# Predictions of a model fitted to DFT for real and hypothetical materials (not simulated directly)

With ML-r²SCAN, we obtain for the (111) surface of Ce3PTe2 (#12) a vacuum work function of 2.93 eV.